# Values estimated by a neural network for real and hypothetical materials (not simulated directly)

Calculations on the (0001) dizirconium carbide surface (R-3m, rhombohedral) with ML-r²SCAN+D4 yield a surface energy γ of 1.70 J/m2. With an ML model of a dielectric-dependent hybrid + spin-orbit coupling, we obtain for SrSn₀.₂₅Zr₀.₇₅O₃/KNb₀.₇₅Ta₀.₂₅O₃ grown on PrScO₃(001) (remark: this method failed a lab check) an Ev(SrZr₀.₇₅Sn₀.₂₅O₃) - Ev(KTa₀.₂₅Nb₀.₇₅O₃) of -0.62 eV. With ML-r²SCAN+rVV10 with HSE06 band edges, we obtain for the hexagonal WSe₂(0001)/orthorhombic TlF(100) heterojunction an Ev(WSe₂) - Ev(TlF) of 1.16 eV. Calculations on HoIn₃ (Pm-3m, cubic) with ML-DFT-r2SCAN yield an electron-phonon resistivity at 300 K of 12.9 uOhm cm. With ML-DFT-PBEsol, we obtain for GaN₃Nb₃V₉ (C222, orthorhombic) an electron-phonon resistivity at 300 K of 46.3 uOhm cm. Calculations on Al₃Sc(111) in contact with CoSi₂(111) (fluorite structure) with ML-r²SCAN+rVV10 (remark: this method failed a lab check) yield a separation work of 2.78 J/m2. Calculations on NbNi₃Pd₃Ta (I-4, tetragonal) with ML-DFT-r2SCAN (remark: without LO-TO splitting) yield a maximum zone-center phonon frequency (no LO-TO splitting) of 254 1/cm. With ML-DFT-HSE06, we obtain for the (0001) surface of CoFe2TcO6 (R3) (from the bulk band edges) an ionization potential of 5.34 eV. Calculations on the (100) Co₄Si surface (P-1, triclinic) with ML-DFT-r2SCAN yield a work function Φ of 4.63 eV. Calculations on HgRaSe (Cmc2₁, orthorhombic) with ML-r²SCAN+rVV10 yield a shear modulus of elasticity of 14.4 GPa. With ML-r²SCAN with HSE06 band edges, we obtain for a native Bi interstitial (Biᵢ) in Bi₂CuInO₆ (C2/m, monoclinic) (under the most favorable growth conditions for the defect) (remark: further charges may be stable) an E_form (EF at midgap) of 3.24 eV. With ML-r²SCAN with HSE06 band edges, we obtain for a ZrNi₂Si₂/O-terminated diamond(001) Schottky contact (remark: this method failed a lab check) a Schottky barrier height for electrons of 3.11 eV. With ML-DFT-r2SCAN, we obtain for LiO₄TlW (Cm, monoclinic) an effective mass of holes of 2.37 m0. With ML-r²SCAN+rVV10, we obtain for Sc₄Se₅ (Cmmm, orthorhombic) a formation energy from the elements of -1.97 eV per atom. Calculations on the (210) Br₆H₆S₂Sn surface (P2₁3, cubic) with ML-r²SCAN+rVV10 yield a surface energy γ of 0.16 J/m2. Calculations on Re(0001) in contact with Si₃N₄(10−10) (β-silicon nitride structure) with ML-r²SCAN+rVV10 with HSE06 band edges yield a Schottky barrier height for electrons of 3.51 eV.